Neural-network predictions for possibly hypothetical materials:

At the ML-DFT-r2SCAN level, Cd2ZnTe2Se (space group #36) shows a shear modulus G of 17.6 GPa.
At the ML-HSE06 with spin–orbit coupling level, an In0.1875Al0.8125As0.625Sb0.375/InAsSb (Sb content 18.75%) heterostructure, pseudomorphic on InAs(001) (remark: this method failed a lab check) shows a valence band offset (first layer relative to the second layer) of -0.17 eV.